Properties predicted by machine learning for possibly hypothetical materials (not simulated directly):

hexagonal Cd2 Hg4 Pt3 Se6 (space group P63mc); ML-r2SCAN+rVV10; cohesive energy 2.91 eV/atom
Mg2Zn5Sn5 (space group C2/m); ML-DFT-r2SCAN; reflectance (550 nm) 77.4 %
Pt2Ag (space group P63/mmc); ML-DFT-r2SCAN; interband ε2 (5 eV) 4.87
tetragonal Ca4 Li2 Mg2 Po1 S9 (space group I4mm); ML-DFT-r2SCAN; largest longitudinal g 42 mV m/N